## amorphous Ti0.7Hf0.3O2 on GaN
ML-r²SCAN with hybrid band edges results
remark: a learned potential made the glass; this method failed a lab check
electron barrier: 0.8 eV

## Au6Pt7 (space group R-3m), (20-25) surface
ML-DFT (r2SCAN) results
work function: 5.4 eV

## CaCdHg<sub>5</sub>Te<sub>7</sub>(103) slab (space group I4<sub>1</sub>/amd)
an ML model of the study of adsorption in HSE06+D4 (starting from r²SCAN's structures) results
adsorption energy of H by HSE06+D4: 0.5 eV

## GaN covered by Rh<sub>0.8</sub>Sc<sub>0.2</sub>O<sub>1.29</sub>N<sub>0.14</sub>
ML-r²SCAN with hybrid band edges results
remark: a learned potential made the glass; this method failed a lab check
electron barrier: 0.5 eV

## Li2Ca3Sn6Mo3O25 (space group P2221), at 300 K
ML-DFT (r2SCAN) results
isotopically pure lattice thermal conductivity: 1.8 W/(m K)

## Pm-3m LaPd3(100) on P-62m SrAs(10-10)
ML-r²SCAN+rVV10 with HSE06 band edges results
remark: this method failed a lab check
electron barrier: 0.1 eV

## V<sub>2</sub>IrPd (space group P4/mmm)
ML-DFT (r2SCAN) results
bulk modulus: 225 GPa

## Cs<sub>4</sub>Re<sub>6</sub>(CN)<sub>4</sub>S<sub>9</sub>(01-1) slab (space group P-1), from the bulk band edges
ML-hybrid DFT (HSE06) results
ionization energy: 4.8 eV

## PdSbS (space group P2<sub>1</sub>3)
ML-PBEsol + SOC results
phonon-limited resistivity at 300 K: 51 μΩ cm

## Co (10-10) contact to ML PtS<sub>2</sub>
ML-r²SCAN+rVV10 with HSE06 band edges results
remark: this method failed a lab check
electron barrier: 1.3 eV

## La<sub>5</sub>O<sub>7</sub>(101) slab (space group C2/m)
ML-r²SCAN+rVV10 results
work function: 2.4 eV

## BL CrSbSe<sub>3</sub>
ML-r²SCAN+rVV10 results
remark: this method failed a lab check
work of separation: 0.31 J/m²